Surrogate-model predictions

Y on Hf's site next to interstitial F in HfO2 (space group Pca21) was studied in ML-estimated DFT-HSE06, where its binding energy of the complex for Y(Hf)[−1] + F(i)[−1] → (Y(Hf)–F(i))[−2] (positive if bound) equals 0.23 eV. Within ML-predicted DFT-HSE06, the Pd-Sb pair (Pd(Si)–Sb(Si)) in diamond cubic silicon (remark: shallow levels aren't counted) is found to have an E(+1/0) - E_VBM of 0.52 eV. Diffusion of interstitial Lu in alumina (Al2O3) (space group C2/m) (θ-phase, +3 charge state) was studied in estimated DFT-HSE06, where its migration barrier equals 1.52 eV. Ga on Zr's site next to N on O's site in ZrSiO4 (space group I41/amd) was studied in ML-predicted DFT-HSE06, where its binding energy of the complex for Ga(Zr)[−1] + N(O)[+4] → (Ga(Zr)–N(O))[+3] (positive if bound) equals 2.99 eV. Diffusion of interstitial Ta in cadmium telluride (CdTe) (space group F-43m) (zinc-blende, +2 charge state) was studied in estimated DFT-r2SCAN, where its migration barrier equals 1.18 eV. The Bi-I pair (Bi(Ge)–I(Ge)) in zincblende Si0.5Ge0.5 (ordered alloy phase) was studied in estimated DFT-HSE06, where its binding energy of the complex for Fermi energy at the conduction band edge (positive if bound) equals 0.45 eV. In on Si's site next to interstitial O in 4H-SiC (space group P63mc) was studied in surrogate DFT-HSE06 (remark: shallow levels aren't counted), where its E(−1/−3) - E_VBM equals 2.82 eV. Within ML-estimated DFT-HSE06, the C-Sr pair (C(La)–Sr(La)) in hexagonal lanthanum oxide (space group P-3m1) is found to have a binding energy of the complex for C(La)[+2] + Sr(La)[−1] → (C(La)–Sr(La))[+1] (positive if bound) of 0.68 eV. Within ML-predicted DFT-HSE06, the Ni-Sr pair (Ni(Ga)–Sr(Ga)) in β-gallium oxide (space group C2/m) (remark: shallow levels aren't counted) is found to have an acceptor ionization energy (0/−1) of 1.56 eV. Within ML-predicted DFT-HSE06, the S-Sr pair (S(O)–Sr(Ti)) in anatase (titanium dioxide) is found to have a binding energy of the complex for S(O)[+2] + Sr(Ti)[−2] → (S(O)–Sr(Ti))[0] (positive if bound) of 0.77 eV. Within ML-DFT-HSE06, the Nb-Nb pair (Nb(In)–Nb(Zn)) in IGZO (InGaZnO4) (space group P2/m) (ordered alloy phase) (remark: shallow levels aren't counted) is found to have an E(+5/+4) - E_VBM of 1.76 eV. C on As's site next to Ga on As's site in cubic BAs (space group F-43m) was studied in estimated DFT-HSE06, where its binding energy of the complex for Fermi energy at the valence band edge (positive if bound) equals 0.32 eV. Interstitial Cu next to interstitial N in wurtzite ZnO (space group P63mc) was studied in estimated DFT-HSE06, where its binding energy of the complex for neutral pair from neutral constituents (positive if bound) equals 1.92 eV. The Ga-Ti pair (Ga(P)–Ti(In)) in ZB indium phosphide was studied in ML-DFT-HSE06 (remark: shallow levels aren't counted), where its acceptor ionization energy (0/−1) equals 0.79 eV. The C-W pair (C(Al)–W(Al)) in w-aluminum nitride was studied in ML-DFT-HSE06, where its binding energy of the complex for C(Al)[−3] + W(Al)[−1] → (C(Al)–W(Al))[−4] (positive if bound) equals 1.49 eV. The As-Mg pair (As(N)–Mg(Si)) in beta-silicon nitride (space group P63/m) was studied in estimated DFT-HSE06 (remark: shallow levels aren't counted), where its E(+3/+2) - E_VBM equals 0.66 eV. Within estimated DFT-HSE06, interstitial F next to interstitial Mn in wurtzite GaN (space group P63mc) is found to have a binding energy of the complex for F(i)[0] + Mn(i)[+2] → (F(i)–Mn(i))[+2] (positive if bound) of 1.65 eV. Within ML-estimated DFT-r2SCAN, Ca migration by the vacancy mechanism in ZrN (space group Fm-3m) (rock-salt, on Zr's site, paired with a vacancy of Zr) is found to have a migration barrier of 3.45 eV. K on Sn's site next to Ta on Sn's site in rutile SnO2 (space group P42/mnm) was studied in estimated DFT-HSE06, where its binding energy of the complex for K(Sn)[+1] + Ta(Sn)[+1] → (K(Sn)–Ta(Sn))[+2] (positive if bound) equals 0.31 eV. Within ML-DFT-HSE06, Al on C's site next to interstitial F in C (space group Fd-3m) is found to have a binding energy of the complex for neutral pair from neutral constituents (positive if bound) of 3.03 eV. Within estimated DFT-HSE06, the I-H pair (I(O)–H(i)) in B1 magnesium oxide is found to have a binding energy of the complex for I(O)[+1] + H(i)[+1] → (I(O)–H(i))[+2] (positive if bound) of 0.05 eV. Within ML-predicted DFT-HSE06, the F-O pair (F(i)–O(i)) in monoclinic zirconia is found to have a binding energy of the complex for F(i)[−1] + O(i)[0] → (F(i)–O(i))[−1] (positive if bound) of 0.32 eV. The F-Mg pair (F(Ge)–Mg(Ge)) in diamond-cubic germanium (space group Fd-3m) was studied in estimated DFT-HSE06 (remark: shallow levels aren't counted), where its donor ionization energy (+1/0) equals 0.29 eV. Within ML-predicted DFT-r2SCAN, Vac(In)-mediated Sr(In) diffusion in indium oxide (In2O3) (space group Ia-3) (bixbyite, -4 charge state) is found to have a migration barrier of 2.29 eV. Within ML-DFT-HSE06, As on S's site next to Ga on Mo's site in 2H-MoS2 (space group P63/mmc) (remark: shallow levels aren't counted) is found to have an acceptor ionization energy (0/−1) of 0.47 eV. Within ML-predicted DFT-HSE06, the Hf-Y pair (Hf(Ga)–Y(Ga)) in zincblende gallium phosphide (space group F-43m) is found to have a binding energy of the complex for Hf(Ga)[+1] + Y(Ga)[0] → (Hf(Ga)–Y(Ga))[+1] (positive if bound) of 0.04 eV. Ta migration by the interstitial mechanism in BeO (space group P63mc) (wurtzite, charge +5) was studied in estimated DFT-r2SCAN, where its migration barrier equals 3.43 eV. The Al-Li pair (Al(Si)–Li(Si)) in alpha-quartz silica (space group P3221) was studied in ML-DFT-HSE06 (remark: shallow levels aren't counted), where its donor ionization energy (+1/0) equals 6.54 eV. Within estimated DFT-HSE06, a vacancy of W next to interstitial Li in 2H-WSe2 (space group P63/mmc) is found to have a binding energy of the complex for Fermi energy at the conduction band edge (positive if bound) of 1.69 eV. The C-Cl pair (C(As)–Cl(i)) in cubic gallium arsenide was studied in estimated DFT-HSE06 (remark: shallow levels aren't counted), where its acceptor ionization energy (0/−1) equals 1.17 eV. The P-Co pair (P(Hf)–Co(i)) in ordered Hf0.5Zr0.5O2 (space group Pc) (ordered alloy phase) was studied in estimated DFT-HSE06 (remark: shallow levels aren't counted), where its E(+4/+3) - E_VBM equals 1.56 eV. Within surrogate DFT-HSE06, the O-Ti pair (O(N)–Ti(B)) in zincblende boron nitride is found to have a binding energy of the complex for neutral pair from neutral constituents (positive if bound) of 2.58 eV.